Machine-learning estimates, not calculations

1. quartz-type GeO2, 0 state of Mn interstitial: ML-r2SCAN hopping barrier for long-range diffusion 0.3 eV
2. Nb, Sn on Nb moving with a neighbouring V_Nb, bcc: estimated r2SCAN migration energy 1.11 eV
3. wurtzite AlN, Mn(i), q = 0: ML-predicted r2SCAN rate-limiting migration barrier 1.27 eV
4. La2O3, Ta(La) diffusing via V(La), q = -1, hexagonal: ML-r2SCAN long-range migration barrier 2.1 eV
5. rock-salt MgO, vacancy-assisted Te on O sites (with V_O) in charge state 0: ML-estimated r2SCAN migration barrier 4.76 eV
6. ZnO in P63mc, Pt migration by the interstitial mechanism, wurtzite, charge +2: ML-estimated HSE06 kinetic barrier to long-range diffusion 1.32 eV
7. orthorhombic NiSi, I(Si) diffusing via V(Si): surrogate r2SCAN migration barrier 1.86 eV
8. GaSb, Mo in interstitial configuration in charge state +3, zinc-blende: estimated r2SCAN migration enthalpy 1.44 eV
9. SnO, S interstitial in the -2 charge state, tetragonal: surrogate HSE06 migration energy 0.43 eV
10. β-Si3N4, +1 state of Ge_int: ML-HSE06 hopping barrier for long-range diffusion 0.11 eV
11. tetragonal SrTiO3, Nb interstitial in charge state +3: surrogate HSE06 migration barrier 2.03 eV
12. bixbyite In2O3, mobile interstitial W with charge +3: surrogate r2SCAN hopping barrier for long-range diffusion 1.71 eV